Formula, Space group, System, Theory, Remark, Result
Ge2SeS, "P2_1/m, monoclinic", "Ta replacing Ge, at the chemical potential limit most favorable to the defect", ML-r2SCAN+rVV10 with HSE06 band edges, further charges may be stable, defect formation energy at mid-gap 2.63 eV
C10H11CoNO8, P21, -, ML-r2SCAN+rVV10, -, electron effective mass m* 10.0 m₀
CaNiGaSi, R3m, -, ML-DFT-r2SCAN, -, estimated energy band gap 0.00 eV
V36In4GaWO23, "P3m1, trigonal", -, ML-DFT (LDA), -, estimated energy band gap 0.00 eV
(211)-oriented CrNi7S2 surface, "P1, triclinic", -, ML-DFT-r2SCAN, -, surface formation energy 1.28 J/m²
(100)-oriented LuMnAlO5 surface, "Pbam, orthorhombic", -, ML-r2SCAN+U, -, E_vac − E_VBM 6.05 eV
Na3NpMn3Sn6S13, "P6_3/m, hexagonal", -, ML-r2SCAN+rVV10, -, hole mass 1.74 m₀
Re(10-10)/MoSi2N4 monolayer junction, -, -, ML-r2SCAN+rVV10, -, unrelaxed W_sep 0.53 J/m²
Tl4SiS4, Pa-3, "(100) surface, from the bulk band edges", ML-DFT-r2SCAN, -, E_vac − E_VBM 5.02 eV
Ca2BSbO6, "P2_1/c, monoclinic", -, ML-DFT-r2SCAN, -, static εr 12.9
PtF4(100)/SrH2(100) stack, -, -, ML-r2SCAN+rVV10 with HSE06 band edges, -, valence-band offset (PtF4 minus SrH2) -0.62 eV
(0001)-oriented Zr6Fe2Si3N14 surface, "P-3m1, trigonal", from the bulk band edges, ML-DFT-r2SCAN, -, E_vac − E_VBM 5.61 eV